{"compound": "tetragonal ordered AcMg0.75Zn0.25", "space_group": "P4/mmm, no. 123", "method": "ML-r2SCAN", "resistivity times mean free path along worst axis [×10⁻¹⁶ Ω m²]": 25}